Machine-learning estimates, not calculations

crystal  theory  remark  work of separation [J/m²]
TiSi2(001) [Fddd]/InAs(111)A [F-43m] junction  surrogate r2SCAN+rVV10  this method failed a lab check: work of separation  1.6